Estimates from a network trained on simulations for materials that may not exist (not first-principles results):

## monoclinic Ca₂Ni₃PdSi₄ (space group C2/m)
ML-DFT (r2SCAN) results
Fermi-level density of states: 0.455 per eV per atom

## Sr4Mg3Cd5Al8 (space group R3m)
ML-DFT (r2SCAN) results
Fermi-level density of states: 0.329 per eV per atom

## cubic CuAuSb (space group F4̄3m)
ML-DFT (r2SCAN) results
Fermi-level density of states: 0.321 per eV per atom

## Pd2Zn3In (space group P3m1)
ML-DFT (r2SCAN) results
Fermi-level density of states: 0.314 per eV per atom

## tetragonal MgVRh₄ (space group I4/mcm)
ML-DFT (r2SCAN) results
Fermi-level density of states: 0.75 per eV per atom

## orthorhombic Y₂AgAuGa₄ (space group Amm2)
ML-DFT (r2SCAN) results
Fermi-level density of states: 0.272 per eV per atom

## tetragonal Mg₂PaAg (space group P4/nmm)
ML-DFT (r2SCAN) results
Fermi-level density of states: 0.62 per eV per atom

## trigonal Y₇Al₄CrAg₂₁ (space group P3)
ML-DFT (r2SCAN) results
Fermi-level density of states: 0.410 per eV per atom